Surrogate-model predictions

* La(111) on C(110) (diamond structure): estimated r²SCAN+rVV10 (remark: this method failed its lab check) work of separation (WoS) 3.91 J m⁻²
* Zr₂Si (101) on top of Pt₂Si (101): estimated r²SCAN+rVV10 work of interfacial separation 3.93 J m⁻²
* R-3c Cr2O3(0001) on Fm-3m NaBr(100): estimated r²SCAN+rVV10 work of interfacial separation 0.8 J m⁻²
* Ibam V6Si5(011) on P63/mmc Ti2InN(10-10): estimated r²SCAN+rVV10 work of interfacial separation 1.99 J m⁻²
* Hf (10-11) on top of Tb (10-11): estimated r²SCAN+rVV10 work of interfacial separation 2.7 J m⁻²
* R-3m Bi2Te3(0001) on P-3m1 BaMg2Bi2(0001): estimated r²SCAN+rVV10 work of interfacial separation 0.36 J m⁻²
* Co₂MnSn (111) on top of ZrRu (110): estimated r²SCAN+rVV10 work of interfacial separation 4.28 J m⁻²
* TiN(001) on Nb2C(0001) (anti-CdI2 structure): estimated r²SCAN+rVV10 (remark: this method has passed no lab check, and failed one on pairs that react) work of separation (WoS) 3.04 J m⁻²
* BaAu₂P₄ (001) on top of MgF₂ (100): estimated r²SCAN+rVV10 work of interfacial separation 0.26 J m⁻²
* LaMg₂ (111) on top of LiGa (100): estimated r²SCAN+rVV10 work of interfacial separation 1.74 J m⁻²
* ZrPtGe (001) on top of Bi (0001): estimated r²SCAN+rVV10 work of interfacial separation 1.16 J m⁻²
* IrSi (011) on top of MgPdF₆ (01-12): estimated r²SCAN+rVV10 (remark: this method failed a lab check: work of separation) work of interfacial separation 2.52 J m⁻²
* Mo₂N (001) on top of PbF₄ (001): estimated r²SCAN+rVV10 (remark: this method failed a lab check: work of separation) work of interfacial separation 5.37 J m⁻²
* GeS (001) on top of YN (100): estimated r²SCAN+rVV10 work of interfacial separation 0.59 J m⁻²
* YNi₂ (100) on top of Ba₄As₂O (001): estimated r²SCAN+rVV10 (remark: this method failed a lab check: work of separation) work of interfacial separation 1.86 J m⁻²
* Ti₂GaN (0001) on top of NbGe₂ (0001): estimated r²SCAN+rVV10 work of interfacial separation 5.47 J m⁻²
* I-42m Cu2WS4(001) on Fm-3m Na2S(111): estimated r²SCAN+rVV10 work of interfacial separation 0.25 J m⁻²
* Pm-3m KMgH3(110) on Fd-3m ZnAl2O4(110): estimated r²SCAN+rVV10 work of interfacial separation 2.19 J m⁻²
* CoPt (001) on top of CoSi (100): estimated r²SCAN+rVV10 work of interfacial separation 3.8 J m⁻²
* YbHg (100) on top of TiSe₂ (0001): estimated r²SCAN+rVV10 work of interfacial separation 2.32 J m⁻²
* W₂C (101) on top of TbAsO₄ (100): estimated r²SCAN+rVV10 (remark: this method failed a lab check: work of separation) work of interfacial separation 1.78 J m⁻²
* TiAl (101) on top of Ti₃Al (0001): estimated r²SCAN+rVV10 work of interfacial separation 4.32 J m⁻²
* P63/mmc Cr2AlC(10-10) on F-43m GaAs(110): estimated r²SCAN+rVV10 (remark: this method failed a lab check: work of separation) work of interfacial separation 1.14 J m⁻²
* Zr (10-10) on top of cubic GaN (110): estimated r²SCAN+rVV10 (remark: this method failed a lab check: work of separation) work of interfacial separation 3.19 J m⁻²
* TiRu (100) on top of cubic ZrO₂ (110): estimated r²SCAN+rVV10 (remark: this method failed a lab check: work of separation) work of interfacial separation 2.29 J m⁻²
* KAuO₂ (010) on top of Rb₂Te (110): estimated r²SCAN+rVV10 work of interfacial separation 0.24 J m⁻²
* Pbcn Mo2C(010) on I-42d AgGaSe2(101): estimated r²SCAN+rVV10 (remark: this method failed a lab check: work of separation) work of interfacial separation 2.15 J m⁻²
* Pt₂Ge (10-10) on top of Zr₂Se (110): estimated r²SCAN+rVV10 work of interfacial separation 3.93 J m⁻²
* Sb₂S₃ (100) on top of cubic PbTiO₃ (110): estimated r²SCAN+rVV10 work of interfacial separation 0.69 J m⁻²
* Mo₂C (101) on top of Ti₂Se (010): estimated r²SCAN+rVV10 work of interfacial separation 3.78 J m⁻²
* Ni (111) on top of Nb₅Si₃ (110): estimated r²SCAN+rVV10 work of interfacial separation 4.15 J m⁻²
* PdSb₂ (100) on top of V₆Si₅ (110): estimated r²SCAN+rVV10 work of interfacial separation 2.13 J m⁻²